A fitted model's guesses for materials that may not exist (not first-principles results)

Calculations on interstitial Au in Sr4AgAuO6 [Cmcm] (in the growth that favours it most) with ML-r2SCAN with HSE06 band edges (remark: further charges may be stable) yield a formation energy with Fermi level in mid gap of 3.69 eV.
With ML-r2SCAN+rVV10, we obtain for a film of Hf₃AlN(001) (Cmcm) on Mg₃NF₃(100) (Pm3̄m), fit 2 (remark: this method failed a lab check) a work of separation of 1.25 J/m².
With ML-r2SCAN, quasi-harmonic to first order, we obtain for KCu₂TaS₄ [#40] a mean linear thermal expansion at 300 K by r2SCAN of 23.1 10⁻⁶/K.
With ML-r2SCAN+rVV10, quasi-harmonic to first order, we obtain for Fr19Sm13Bi8O40 [P1] a mean linear thermal expansion at 300 K by r2SCAN of 8.1 10⁻⁶/K.
Calculations on PtSn in contact with ZnO(0001) with ML-r2SCAN meta-GGA yield an interface energy of 1.30 J/m².
With ML-r2SCAN with HSE06 band edges, we obtain for the point defect O_P in SrCaZnP₂ [#36] (under the most favorable growth conditions for the defect) (remark: further charges may be stable) a formation energy with Fermi level in mid gap of 1.78 eV.
With ML-r2SCAN with hybrid band edges, after melting in r2SCAN, we obtain for amorphous La0.8Al0.2O1.5 on InP (remark: this method failed a lab check) an electron barrier of 2.68 eV.
Calculations on MoMnGa₈ [#221] with ML-r2SCAN meta-GGA yield a bulk modulus of 97 GPa.
Calculations on EuPd₂As₂ [#139] with ML-r2SCAN meta-GGA yield a plasma frequency of 3.91 eV.
With ML-HSE06 hybrid DFT, we obtain for Cs3NbSe4 [Pnma] a predicted band gap of 2.96 eV.
With ML-HSE06+SOC, we obtain for a GaSb₀.₅As₀.₅/AlSb₀.₈₇₅As₀.₁₂₅ heterostructure, coherently strained to (001)-oriented In₀.₇₅Ga₀.₂₅As (remark: this method failed a lab check) a hole barrier from the first layer into the second of 0.20 eV.
With ML-r2SCAN with HSE06 band edges, we obtain for PdGa₅ in contact with AlGaN₂(0001̄) (remark: this method failed a lab check) an electron barrier of 2.06 eV.